# Output of a DFT surrogate for possibly hypothetical materials (not first-principles results)

According to ML-r²SCAN+rVV10, hexagonal CdSe (10-10) grown on cubic ScPt (110) (remark: this method failed a lab check) has an interface separation energy of 1.41 J/m^2.

According to ML-r²SCAN+rVV10, cubic NiAl (110) grown on orthorhombic Ba2ZnAs2 (010), fit 3 (remark: this method failed a lab check) has an interface separation energy of 1.02 J/m^2.

At the ML-r²SCAN+rVV10 level, orthorhombic Bi2TeO6 (010) grown on trigonal Te (10-10) (remark: this method failed a lab check) shows an interface separation energy of 0.47 J/m^2.

According to ML-r²SCAN+rVV10, orthorhombic Pd2B (101) grown on orthorhombic FeAl3Si2 (001) (remark: this method failed a lab check) has an interface separation energy of 3.34 J/m^2.

According to ML-r²SCAN+rVV10, R-3c Al2O3(0001) on Fd-3m Si(111) (remark: this method failed a lab check) has an interface separation energy of 1.28 J/m^2.

According to ML-r²SCAN+rVV10, Fm-3m Ir(111) on P63mc AlN(11-20) (remark: this method failed a lab check) has an interface separation energy of 2.69 J/m^2.

According to ML-r²SCAN+rVV10, cubic CoAl2O4 (111) grown on hexagonal TaSi2 (10-10) (remark: this method failed a lab check) has an interface separation energy of 2.60 J/m^2.

At the ML-r²SCAN+rVV10 level, MAX-phase Ti2AlN (0001) grown on rhombohedral CaGeN2 (01-12) (remark: this method failed a lab check) shows an interface separation energy of 3.54 J/m^2.

According to ML-r²SCAN+rVV10, TiSi2 (111) (Fddd) grown on tetragonal Pt3Ge (101) (remark: this method failed a lab check) has an interface separation energy of 3.40 J/m^2.

According to ML-r²SCAN+rVV10, Fm-3m SnF3(111) on P-42m AgIn5Se8(001) (remark: this method failed a lab check) has an interface separation energy of 0.26 J/m^2.

According to ML-r²SCAN+rVV10, P63mc InN(10-10) on Pnma CaSnO3(010) (remark: this method failed a lab check) has an interface separation energy of 1.89 J/m^2.

At the ML-r²SCAN+rVV10 level, cubic SrHg (100) grown on rhombohedral NaTmS2 (10-14) (remark: this method failed a lab check) shows an interface separation energy of 0.68 J/m^2.

According to ML-r²SCAN+rVV10, rhombohedral RbSmSe2 (11-20) grown on L12 VRh3 (110) (remark: this method failed a lab check) has an interface separation energy of 1.96 J/m^2.

At the ML-r²SCAN+rVV10 level, orthorhombic AuSn4 (010) grown on cubic AlAs (100), fit 2 (remark: this method failed a lab check) shows an interface separation energy of 1.15 J/m^2.

At the ML-r²SCAN+rVV10 level, cubic GaAs (110) grown on tetragonal Sr4As2O (101) (remark: this method failed a lab check) shows an interface separation energy of 0.75 J/m^2.

At the ML-r²SCAN+rVV10 level, chalcopyrite-type CuPN2 (110) grown on cubic BaSnO3 (110) (remark: this method failed a lab check) shows an interface separation energy of 1.83 J/m^2.

According to ML-r²SCAN+rVV10, P212121 BaSiO3(001) on R-3c GaF3(01-12) (remark: this method failed a lab check) has an interface separation energy of 1.00 J/m^2.

At the ML-r²SCAN+rVV10 level, Im-3m Ta(110) on Ia-3 Ho2O3(100) (remark: this method failed a lab check) shows an interface separation energy of 1.82 J/m^2.

According to ML-r²SCAN+rVV10, C49 ZrSi2 (021) grown on cubic RbAu (110) (remark: this method failed a lab check) has an interface separation energy of 1.03 J/m^2.

According to ML-r²SCAN+rVV10, cubic SrTl (110) grown on tetragonal PbF4 (001) (remark: this method failed a lab check) has an interface separation energy of 4.84 J/m^2.

At the ML-r²SCAN+rVV10 level, face-centered cubic Ag (111) grown on chalcopyrite CuAlTe2 (110) (remark: this method failed a lab check) shows an interface separation energy of 0.95 J/m^2.

According to ML-r²SCAN+rVV10, P-6m2 MoP(10-11) on I41/amd BaCu2O2(112) (remark: this method failed a lab check) has an interface separation energy of 2.01 J/m^2.

At the ML-r²SCAN+rVV10 level, pyrochlore Bi2Ir2O7 (100) grown on HgAu (100) (Pm-3m) (remark: this method failed a lab check) shows an interface separation energy of 1.52 J/m^2.

At the ML-r²SCAN+rVV10 level, rock-salt LiF (100) grown on spinel ZnCr2O4 (100) (remark: this method failed a lab check) shows an interface separation energy of 0.77 J/m^2.